compound & symmetry & method & remark & result \\
\hline
Ga0.32Ta0.3Ti0.23Si0.15O1.99 glass & - & ML-DFT (r2SCAN) & a learned potential made the glass & static dielectric constant 13.6 \\
potassium zinc sulfide K2Zn13S14 & #115 & ML-r2SCAN and r2SCAN+rVV10 & - & high-frequency dielectric constant 5.18 \\
Li2ScAl2V8B11O34 & R3 & ML-hybrid DFT (HSE06) & - & high-frequency dielectric constant 3.55 \\
amorphous Mg55Ga26Ti11Ta8 oxide & - & ML-hybrid DFT (HSE06) & a learned potential made the glass & predicted electronic gap counting tail states 4.59 eV \\
CdSiHgGeAs3P & P-1 & ML-r2SCANh & - & low-frequency dielectric constant 16.4 \\
strontium calcium tin oxide Sr24Ca7SnO32 & #160 & ML-PBE0 & - & E_f -2.75 eV per atom \\
Y-Pd-Au compound Y3Pd2Au & #11 & ML-DFT (r2SCAN) & - & plasma frequency 3.10 eV \\
chromium iron boride CrFeB4 & #160 & ML-DFT (r2SCAN) & - & modulus of elasticity in shear 218 GPa \\